Estimates, from a fitted model

Each compound, then its ML-estimated transverse sound velocity [km/s]
BaCS3 | 1.85
gallium molybdenum oxide (GaMoO) | 3.40
Cu2Ga0.08Ge0.92Se3 | 2.02
manganese iron silicide (MnFeSi4) | 4.91
Sm2GeO4 | 2.66
CdAg2GeO4 | 1.39
neodymium zinc phosphide (NdZn3P3) | 3.01
Mn1.071Cu0.02Hg0.009Te0.95Se0.05 | 1.87
AlGeV2 | 3.68
BaCuS2 | 2.29
Zr0.95Cr0.05 [P63/mmc] | 2.20
Zr2KO | 2.86
Sr(HO)2 | 2.54
Ti3AlCS | 4.92
Ba0.92Ni4Sb5.01Sn6.99 | 2.39
Ni4Sb10.3Sn1.7 [Im-3] | 2.31
intermetallic CuNi5 | 2.96
AlAgSb2Se6 | 1.60
MgCaSi0.49Sn0.5Bi0.01 | 3.50
KCoSb | 1.83
NbRuO4 | 3.71
Si0.7Ge0.3C1.017B0.015 | 6.7
vanadium silicide (V11Si8) | 4.66
Ba2AlO [P63/mmc] | 1.86